Estimates, from a fitted model

For each compound: ML-estimated energy of formation [eV/at.]; ML-estimated Debye temperature [kelvin]
KSbCl2O5: -0.99 200
Y2TiMn2O9: -2.99 580
silver phosphide Ag3P [P63cm, no. 185]: 0.01 210
potassium nickel palladium fluoride K5Ni2PdF11: -2.59 350
MnIn6 intermetallic: -0.02 180
KS3: -0.63 220
Na2MnCl2O: -1.98 310
sodium titanium fluoride NaTiF5 [Immm, no. 71]: -3.44 340
CaCrN2: -1.02 650
Ga4CO4: -1.72 450
europium tungsten oxide Eu10W3O24: -3.19 360
RuBi2 intermetallic: 0.08 200
LaIn intermetallic: -0.59 180
FCl4: -0.32 160
FeGaRh2 intermetallic: -0.51 330
NaAlH2CS5 [Imma]: -0.60 250